Machine-learning estimates, not calculations

formula, symmetry, case, functional, result
silicon, -, Mn interstitial beside Pd substituting for Si, estimated HSE06, binding energy with the Fermi level at the valence band's top 0.52 eV
sinoite (Si2N2O), -, 1NN complex of Na at a site normally held by Si with P occupying one Si site, surrogate HSE06, binding energy with the Fermi level at the conduction band's bottom -1.73 eV
wurtzite AlN, -, Hf_Al-P_N complex, ML-predicted HSE06, binding energy of the complex formed via Hf_Al(+1) + P_N(+2) → Hf_Al–P_N(+3) -0.84 eV
4H-SiC, P63mc, "nearest-neighbor pair of an extra, interstitial O atom and substitutional Ti on the C sublattice", ML-HSE06, binding energy (positive if they attract) (Ti_C(+1) + O_i(0) → Ti_C–O_i(+1)) 1.57 eV
rutile TiO2, P42/mnm, Nb on the Ti sublattice directly beside P occupying one Ti site, ML-HSE06, "energy lowering upon pairing, Nb_Ti(0) + P_Ti(-1) → Nb_Ti–P_Ti(-1) 0.08 eV"
monoclinic HfO2, -, nearest-neighbor pair of silicon on the hafnium site and cadmium in place of one hafnium atom, surrogate HSE06, pair binding energy (Cd_Hf(0) + Si_Hf(+1) → Cd_Hf–Si_Hf(+1)) 0.92 eV
α-GaN, -, Se_N-F_i pair, ML-HSE06, fixed-charge binding energy for Se_N(+1) + F_i(+1) → Se_N–F_i(+2) -0.33 eV
bixbyite In2O3, Ia-3, complex of Be on the In site and a F atom occupying an O site, ML-estimated HSE06, binding energy when E_F lies at the host's own trapped hole's level -0.24 eV
cubic BAs, -, Sc_B substitutional defect with substitutional Si on the As site as its nearest neighbour, ML-estimated HSE06, complex binding energy for total charge -1 -0.11 eV
"SiGe, ordered as zinc blende (the real alloy is random)", -, "complex of a B atom occupying a Ge site and an extra, interstitial C atom", ML-predicted HSE06, binding energy for E_F pinned at mid-gap 0.95 eV
zinc-blende GaSb, F-43m, Sr on Ga's site next to a vacancy of Ga, surrogate HSE06, binding energy (positive if they attract) (between neutral defects) 0.71 eV
α-quartz SiO2, -, nearest-neighbor pair of a Be_i interstitial and Hf at a Si site, ML-HSE06, fixed-charge binding energy (q = 0) 0.61 eV
diamond, -, arsenic in place of one carbon atom next to interstitial nickel, surrogate HSE06, binding energy associated with As_C(+1) + Ni_i(-1) → As_C–Ni_i(0) 2.19 eV
alpha-Al2O3, R-3c, Ta substituting for Al adjacent to the N_i defect, surrogate HSE06, binding energy (attraction positive) for Ta_Al(+2) + N_i(+2) → Ta_Al–N_i(+4) -1.47 eV
HfZrO4, Pc, "K_Zr-Sb_Hf complex, an ordered alloy", ML-HSE06, binding energy (positive if they attract) (K_Zr(-3) + Sb_Hf(+1) → K_Zr–Sb_Hf(-2)) 0.8 eV
β-Si3N4, -, P on Si's site next to Zr on Si's site, ML-predicted HSE06, energy released by the reaction P_Si(-1) + Zr_Si(-1) → P_Si–Zr_Si(-2) 0.77 eV
bulk 2H-WSe2, -, nearest-neighbour pair of the Ge_W substitutional defect and an extra C atom between lattice sites, ML-estimated HSE06, energy released by the reaction Ge_W(-1) + C_i(+2) → Ge_W–C_i(+1) 1.51 eV
beta-Ga2O3, -, Cl substituting for O beside an Ag_Ga substitution, surrogate HSE06, binding energy (positive if they attract) (Ag_Ga(-1) + Cl_O(+1) → Ag_Ga–Cl_O(0)) 1.09 eV
2H-MoS2, -, nearest-neighbour pair of a single K atom replacing Mo and the S vacancy, surrogate HSE06, E_B (neutral) 1.92 eV
cubic Sc2O3, Ia-3, complex of substitutional gallium on the oxygen sublattice and an oxygen atom at an interstitial site, surrogate HSE06, reaction energy gain for Ga_O(-1) + O_i(-2) → Ga_O–O_i(-3) 0.39 eV
antiferrodistortive strontium titanate, -, defect pair of a substitutional Y impurity at the Ti site and interstitial vanadium, ML-estimated HSE06, "pair binding energy (Y_Ti′ + vanadium_i• → (Y_Ti-vanadium_i)×, isolated defects minus complex) 0.11 eV"
zinc-blende InP, F-43m, "nearest-neighbor pair of an extra, interstitial F atom and substitutional As on the In sublattice", ML-estimated HSE06, fixed-charge binding energy (q = -1) 0.34 eV
rhombohedral LaAlO3, -, V_La vacancy beside copper on the aluminum site, surrogate HSE06, binding energy (positive if they attract) (Cu_Al(0) + v_La(0) → Cu_Al–v_La(0)) 0.84 eV
CuAu-type InGaAs2, -, "nearest-neighbor pair of a Li atom at an interstitial site and a Mg atom occupying a Ga site, an ordered alloy", ML-HSE06, equilibrium binding energy at mid-gap 0.36 eV
"hafnon, HfSiO4", -, Cl on O's site next to Ti on Hf's site, ML-predicted HSE06, binding energy (attraction positive) for Cl_O(+1) + Ti_Hf(0) → Cl_O–Ti_Hf(+1) 0.54 eV
wurtzite ZnO, -, S on O's site next to interstitial Na, estimated HSE06, stabilization energy of the pair in S_O(0) + Na_i(+1) → S_O–Na_i(+1) 0.11 eV
zinc-blende GaAs, -, interstitial F paired with one Ga atom in place of a host As atom at nearest-neighbour distance, ML-estimated HSE06, complex binding energy for total charge +1 1.04 eV
diamond-cubic Ge, Fd-3m, Zn on Ge's site next to Zn on Ge's site, ML-estimated HSE06, binding energy (positive if they attract) (Zn_Ge(-2) + Zn_Ge(-2) → Zn_Ge–Zn_Ge(-4)) -1.45 eV
zircon-type ZrSiO4, -, single F atom replacing O directly beside one C atom in place of a host Zr atom, surrogate HSE06, complex binding energy for total charge +1 1.18 eV
m-ZrO2, -, nearest-neighbor pair of rhenium at a zirconium site and indium substituting for zirconium, surrogate HSE06, complex binding energy with E_F at mid-gap 0.54 eV
litharge-type SnO, -, extra Cl atom between lattice sites next to an extra Li atom between lattice sites, ML-predicted HSE06, binding energy (positive if they attract) (Cl_i(-1) + Li_i(+1) → Cl_i–Li_i(0)) 0.65 eV
h-BN, P63/mmc, substitutional Al on the B site and Zn occupying one B site side by side, ML-estimated HSE06, binding energy (attraction positive) for Al_B(0) + Zn_B(-1) → Al_B–Zn_B(-1) -0.05 eV